Machine-learning estimates, not calculations

Formula  Case  Method  Result
polar orthorhombic HfO2  nearest-neighbor pair of a vacant Hf site and Al substituting for Hf  ML-estimated HSE06  binding energy (positive if they attract) (Al_Hf(0) + v_Hf(0) → Al_Hf–v_Hf(0)) 1.16 eV
zinc-blende BAs  Zr_i [+4]  ML-estimated r2SCAN  migration barrier 2.68 eV
hafnon, HfSiO4  nearest-neighbor pair of a F interstitial and La at a Hf site  estimated HSE06  stabilization energy of the pair in La_Hf(0) + F_i(+1) → La_Hf–F_i(+1) 0.83 eV
alpha-Al2O3  F at an interstitial site with a single C atom replacing Al as its nearest neighbour  ML-predicted HSE06  binding energy (positive if they attract) (between neutral defects) 4.78 eV
zinc-blende ZnSe  Ge_i(+4)  estimated r2SCAN  migration barrier 1.43 eV
La2O3  interstitial Re atoms carrying total charge +2, hexagonal  surrogate r2SCAN  activation energy for migration 1.53 eV
zinc-blende InP  Ga_P substitutional defect next to the Cd_In substitutional defect  ML-predicted HSE06  binding energy for E_F pinned at the valence band's top 1.82 eV
bixbyite Sc2O3  C_Sc-Zr_Sc pair  surrogate HSE06  binding energy (positive if they attract) (C_Sc(-3) + Zr_Sc(0) → C_Sc–Zr_Sc(-3)) 1.52 eV